WTeO6 (space group P2/c) by ML-r2SCAN → predicted band gap E_g 2.45 eV